Rough figures, taken from calculations and perturbed at random

Calculations on a complex of S substituting for O and interstitial Cu in monoclinic HfO2 with approximate HSE06 (remark: a level of S_O–Cu_i may be missing) yield a E_C − ε(+1/-1) of 0.65 eV.

With approximate HSE06, we obtain for the P_N-Sc_Ga complex in wurtzite GaN a location of ε(+1/0) above the valence band edge of 0.48 eV.

With approximate HSE06, we obtain for F at a site normally held by S and Se occupying one S site on neighbouring sites in 2H-MoS2 (P63/mmc) (remark: F_S–Se_S(0) has its parts in two layers) a binding energy (positive if they attract) (between neutral defects) of 0.6 eV.

Calculations on vacancy-mediated Cu_Zn (V_Zn partner) with charge -2 in ZnO (wurtzite, unpaired electrons: 1) with approximate HSE06 yield a migration barrier (within the (0 0 1) plane) of 1.17 eV.

Calculations on a complex of a single K interstitial and Mg on the Si sublattice at nearest-neighbour separation in α-quartz SiO2 with approximate HSE06 (remark: the host may rearrange around Mg_Si–K_i(+1); Mg_Si–K_i(+1) may not be converged; the host may rearrange around Mg_Si(0)) yield an association energy for Mg_Si(0) + K_i(+1) → Mg_Si–K_i(+1) of 1.98 eV.

With approximate HSE06, we obtain for N_O with a neighbouring V_O carrying total charge -1 in Al2O3 (C2/m) (θ-phase) (remark: At the highest saddle the closed shell isn't the lowest electronic state) a migration enthalpy (along [0 1 0]) of 4.81 eV.

With approximate HSE06, we obtain for the N_O-Si_Y complex in cubic Y2O3 (Ia-3) a E_C − ε(0/-2) of 0.76 eV.

Calculations on a complex of a gallium atom occupying an antimony site and a Zn_Ga substitution in zinc-blende GaSb with approximate HSE06 (remark: Ga_Sb(0) may not be converged) yield a charge-neutral pair binding energy of 0.06 eV.

With approximate HSE06, we obtain for germanium on the gallium site next to zinc replacing a gallium atom in beta-Ga2O3 a transition level above valence band (+2/+1) of 0.26 eV.

Calculations on the 1NN complex of P substituting for In with the P-on-In substitution in zinc-blende InP with approximate HSE06 yield a +2/0 level relative to the VBM of 1.18 eV.

Calculations on the Si-on-Sc substitution paired with the Zr-on-Sc substitution at nearest-neighbour distance in bixbyite Sc2O3 with approximate HSE06 yield a binding energy (positive if they attract) (Si_Sc(+1) + Zr_Sc(+1) → Si_Sc–Zr_Sc(+2)) of -0.11 eV.

Calculations on the 1NN complex of C substituting for Si with C at an interstitial site in diamond cubic Si (Fd-3m) with approximate HSE06 (remark: at or just beyond a band edge in HSE06) yield a +1/0 ionization level above the VBM of -0.27 eV.

Calculations on interstitial Zn diffusion in SnO2 (P42/mnm) (rutile, charge +2) with approximate HSE06 (remark: The lowest form's or the saddle's largest moves, in the smaller cell and then in HSE06, add up to over 0.8 Å, so HSE06's value is less sure) yield a migration barrier (along [0 0 1]) of 0.04 eV.

With approximate r2SCAN, we obtain for interstitial Ti [+4] in rhombohedral LaAlO3 (remark: In r2SCAN a form with the displaced host atom further from the guest, or the host further rearranged, lies up to 0.3 eV below the lowest compact form) a migration barrier (in all three dimensions) of 2.52 eV.

With approximate r2SCAN, we obtain for the interstitial F atom in Al (fcc) a hopping barrier for long-range diffusion (in all three dimensions) of 0.03 eV.

With approximate HSE06, we obtain for Li occupying one Al site directly beside the Li-on-Al substitution in wurtzite AlN (P63mc) (remark: Li_Al–Li_Al can rearrange into a lower defect) a fixed-charge binding energy for Li_Al(-2) + Li_Al(-1) → Li_Al–Li_Al(-3) of -0.88 eV.

With approximate r2SCAN, we obtain for Fe_int^0 in MgO (Fm-3m) (rock-salt, unpaired electrons: 2) a migration barrier (in all three dimensions) of 0.45 eV.

With approximate HSE06, we obtain for the 1NN complex of P substituting for Si with substitutional Ti on the Hf site in hafnon (HfSiO4) a binding energy of the neutral pair of 3.42 eV.

With approximate HSE06, we obtain for Ta substituting for Hf beside La substituting for Hf in Hf0.5Zr0.5O2 in hafnia's polar orthorhombic form, with Hf and Zr in alternate (001) planes a reaction energy gain for La_Hf(-1) + Ta_Hf(+1) → La_Hf–Ta_Hf(0) of 0.45 eV.

With approximate HSE06, we obtain for the Be_Ga-Te_As pair in zinc-blende GaAs a E_B (neutral) of 1.87 eV.

With approximate r2SCAN, we obtain for the Co_Ta–V_Ta complex in TaN (WC-type) a migration barrier (within the (0 0 1) plane) of 2.32 eV.

Calculations on substitutional Mg on the In sublattice paired with a missing O atom in bixbyite In2O3 with approximate HSE06 yield a binding energy for Mg_In(0) + v_O(+2) → Mg_In–v_O(+2) of 0.51 eV.

Calculations on N at a site normally held by O and the N-on-O substitution side by side in monoclinic ZrO2 with approximate HSE06 yield a pair binding energy at total charge +3 of 3.86 eV.

With approximate r2SCAN, we obtain for B interstitial, q = +3 in GeO2 (rutile) a migration barrier (along [0 0 1]) of 1.37 eV.